Estimates from a network trained on simulations (not calculations).

* Ti-In-Ga compound Ti5In2Ga (I4/mmm, no. 139): ML-r2SCAN bulk modulus 108 GPa
* barium ruthenium oxide (Ba2RuO5) (P4/mmm, no. 123): ML-r2SCAN bulk modulus 79 GPa